Machine-learning estimates for possibly hypothetical materials.

an ML model of the study of a defect (r2SCAN, against HSE06's band edges) run on tetragonal AgZnAuSiTe4 (I-4), hydrogen interstitial (H_i) (remark: further charges may be stable) finished: E_f(defect) at EF = (EV + EC)/2 for the most favorable chemical potentials = 1.57 eV
ML-r2SCAN+rVV10 with HSE06 band edges run on monoclinic In2GaF5 (C2/c), hydrogen interstitial (H_i), growth conditions giving the lowest defect formation energy (remark: further charges may be stable) finished: formation energy ΔEf with the Fermi level at the center of the bandgap = 1.31 eV
an ML model of the study of a defect (r2SCAN+rVV10, against HSE06's band edges, with one trapped carrier's self-interaction removed) run on tetragonal MgCd4S5 (I-4), selenium dopant on a sulfur site (Se_S) (remark: further charges may be stable) finished: E_f(defect) at EF = (EV + EC)/2 for the most favorable chemical potentials = 0.13 eV
ML-r2SCAN with HSE06 band edges run on α-Li3BO3, erbium dopant on a lithium site (Er_Li), growth conditions giving the lowest defect formation energy (remark: further charges may be stable) finished: formation energy ΔEf with the Fermi level at the center of the bandgap = 1.72 eV
ML-r2SCAN with HSE06 band edges run on CuPt2S4 (P2/m), interstitial H, in the growth that favours it most (remark: further charges may be stable) finished: formation energy ΔEf with the Fermi level at the center of the bandgap = 1.00 eV
an ML model of the study of a defect (r2SCAN+rVV10, against HSE06's band edges) run on rhombohedral SrTa2As2O9 (R-3m), copper interstitial (Cu_i) (remark: further charges may be stable) finished: E_f(defect) at EF = (EV + EC)/2 for the most favorable chemical potentials = 0.75 eV
ML-r2SCAN with HSE06 band edges run on Cd4OS3 (Pmn21), Fe on Cd's site, in the growth that favours it most (remark: further charges may be stable) finished: formation energy ΔEf with the Fermi level at the center of the bandgap = 0.28 eV
ML-r2SCAN+rVV10 with HSE06 band edges run on monoclinic BaP3 (C2/m), carbon dopant on a phosphorus site (C_P), growth conditions giving the lowest defect formation energy (remark: further charges may be stable) finished: formation energy ΔEf with the Fermi level at the center of the bandgap = 2.08 eV
ML-r2SCAN with HSE06 band edges run on cubic TiO2 (Fm-3m), chromium dopant on a titanium site (Cr_Ti), growth conditions giving the lowest defect formation energy (remark: further charges may be stable) finished: formation energy ΔEf with the Fermi level at the center of the bandgap = 0.33 eV
ML-r2SCAN with HSE06 band edges run on monoclinic LaIn2Ag5Se3S4 (C2), missing sulfur atom (v_S), growth conditions giving the lowest defect formation energy (remark: further charges may be stable) finished: formation energy ΔEf with the Fermi level at the center of the bandgap = 1.48 eV
an ML model of the study of a defect (r2SCAN+rVV10, against HSE06's band edges) run on rhombohedral ScSbSe3 (R3m), hydrogen interstitial (H_i) (remark: further charges may be stable) finished: E_f(defect) at EF = (EV + EC)/2 for the most favorable chemical potentials = 1.53 eV
ML-r2SCAN with HSE06 band edges run on rhombohedral Mg3V2O8 (R-3m), manganese dopant on a vanadium site (Mn_V), growth conditions giving the lowest defect formation energy (remark: further charges may be stable) finished: formation energy ΔEf with the Fermi level at the center of the bandgap = 1.24 eV